Surrogate-model predictions

| Compound | Theory | Remark | Work of separation [J/m²] |
|---|---|---|---|
| Ta(110)/Ba5Sb4(201) stack | estimated r2SCAN+rVV10 | this method failed a lab check: work of separation | 1.88 |
| LaMg2(111)/YB12(111) stack | estimated r2SCAN+rVV10 | - | 4.52 |
| SrO(100)/cubic ZrO2(111) stack | estimated r2SCAN+rVV10 | - | 0.48 |
| P21/m Ir4Si5(001) on P4/nmm LaOF(001) | estimated r2SCAN+rVV10 | this method failed a lab check: work of separation | 1.45 |
| Mg2Si(111)/PdS2(001) stack | estimated r2SCAN+rVV10 | - | 0.66 |
| BaSnF6(11-20)/PrCuS2(001) stack | estimated r2SCAN+rVV10 | - | 0.59 |
| FeNi(001)/RuGa2(010) stack | estimated r2SCAN+rVV10 | this method failed a lab check: work of separation | 3.45 |
| Ti3SiC2(0001)/MgB4(001) stack | estimated r2SCAN+rVV10 | this method failed a lab check: work of separation | 4.75 |
| NiGe(101)/cubic HfO2(110) stack | estimated r2SCAN+rVV10 | this method failed a lab check: work of separation | 1.32 |
| Pnma ZrPtGe(100) on R-3m Ti8C5(01-12) | estimated r2SCAN+rVV10 | - | 2.97 |
| BaF2(111)/Ag2SO4(001) stack | estimated r2SCAN+rVV10 | - | 0.62 |
| Rh(001) in contact with lithium niobate-type LiTaO3(11−20) | estimated r2SCAN+rVV10 | this method failed a lab check: a work of adhesion's change between two substrates | 1.66 |
| Au(111)/PtGe2(010) stack | estimated r2SCAN+rVV10 | - | 1.94 |
| ScAl3(100)/YSi(111) stack | estimated r2SCAN+rVV10 | - | 2.06 |
| Ag(001) in contact with sinoite-type Si2N2O(010) | estimated r2SCAN+rVV10 | this method failed its lab check | 1.21 |
| Cd(0001) in contact with wurtzite-type GaN(10−10) | estimated r2SCAN+rVV10 | this method failed its lab check | 1 |
| PdTe2(0001)/Ti5Al2C3(0001) stack | estimated r2SCAN+rVV10 | - | 3.13 |
| Pt3Ge(211)/Hf(0001) stack | estimated r2SCAN+rVV10 | - | 5.23 |
| ScGe2(010)/CuInS2(110) stack | estimated r2SCAN+rVV10 | this method failed a lab check: work of separation | 1.66 |
| Fddd TiGe2(001) on Fm-3m Mg2Si(110) | estimated r2SCAN+rVV10 | this method failed a lab check: work of separation | 1.8 |
| Ni2Si(100)/Pd20Te7(11-20) stack | estimated r2SCAN+rVV10 | - | 3.03 |
| ThSe(100)/AlN(10-10) stack | estimated r2SCAN+rVV10 | this method failed a lab check: work of separation | 1.47 |
| Fm-3m Co2MnSi(110) on F-43m GaN(110) | estimated r2SCAN+rVV10 | this method failed a lab check: work of separation | 2.05 |
| P21/m TaSe3(001) on Fm-3m LaSb(100) | estimated r2SCAN+rVV10 | - | 0.72 |
| Ca(001) on BaO(001) (rock salt structure) | estimated r2SCAN+rVV10 | this method failed a lab check: a work of adhesion's change between two substrates | 0.87 |
| PrCd(110)/Ni3Sn4(100) stack | estimated r2SCAN+rVV10 | - | 2.89 |
| TiRu(111)/TlInS2(10-10) stack | estimated r2SCAN+rVV10 | this method failed a lab check: work of separation | 2.5 |
| cubic C(100)/ZnTiO3(10-14) stack | estimated r2SCAN+rVV10 | - | 2.19 |
| Ti6Ge5(010)/AlNbO4(110) stack | estimated r2SCAN+rVV10 | this method failed a lab check: work of separation | 1.5 |
| I-42m V3S(110) on I4/mmm MoSi2(110) | estimated r2SCAN+rVV10 | - | 3.67 |
| Cu(110)/Ta(110) stack | estimated r2SCAN+rVV10 | - | 3.84 |
| Al(111)/InAs(110) stack | estimated r2SCAN+rVV10 | this method failed a lab check: work of separation | 0.87 |